These calculated values have been blurred a little, so none is exact.

In the approximate r2SCAN with HSE06 band edges description of CoZn13 on InAlAs2(001) (remark: this method failed its lab check), the electron injection barrier is about 0.5 eV.
The approximate r2SCAN with HSE06 band edges functional places the electron injection barrier for Zr on InAlP2(001) (remark: this method failed a lab check: a barrier's change between two contacts on one III–V crystal; this method failed a lab check: a barrier's change between two nitrides or other such compounds on Si or Ge) at 1.33 eV.
The approximate r2SCAN with HSE06 band edges number for the electron injection barrier of a Zr2Ag/ZnO(10-10) stack (remark: this method failed its lab check) is about 0.11 eV.
The short answer is that the approximate r2SCAN+rVV10 with HSE06 band edges electron injection barrier for Nb(110) on top of fluorite-type PbF2(110) is about 1.96 eV.
Applied to amorphous Si0.9Al0.1O1.95 on Si (remark: this method failed its lab check), approximate r2SCAN with hybrid band edges, after melting in r2SCAN gives the electron injection barrier as about 3.04 eV.
The approximate r2SCAN+rVV10 with HSE06 band edges functional places the electron injection barrier for cubic RhSi(100) on orthorhombic Ag2BaSnSe4(001) (remark: this method failed a lab check: a barrier's change between two metals on one substrate) at about 0.76 eV.
The approximate r2SCAN with HSE06 band edges functional places the electron injection barrier for a Cu2Sb/AlGaN2(10-10) stack (remark: this method failed its lab check) at 2.3 eV.
At the approximate r2SCAN+rVV10 with HSE06 band edges level, the electron injection barrier for ML PdSe2 contacted by PdTe2 (remark: this method failed a lab check: a barrier's change between two contacts, against spectra) is 1.17 eV.
With approximate r2SCAN with HSE06 band edges, the electron injection barrier for a Dy/BP(001) stack (remark: this method failed a lab check: a barrier's change between two contacts on one III–V crystal; this method failed a lab check: a barrier's change between two nitrides or other such compounds on Si or Ge; 4f levels left out) is about 0.9 eV.
The approximate r2SCAN+rVV10 with HSE06 band edges functional places the electron injection barrier for R-3m LiPb(01-12) on Ia-3 Dy2O3(110) (remark: this method failed a lab check: a barrier's change between two metals on one substrate; 4f levels left out) at about 1.5 eV.
Here the electron injection barrier for hexagonal Hf(10-10) on trigonal Se(10-10) (remark: this method failed a lab check: a barrier's change between two metals on one substrate) is given by approximate r2SCAN+rVV10 with HSE06 band edges as 1.36 eV.
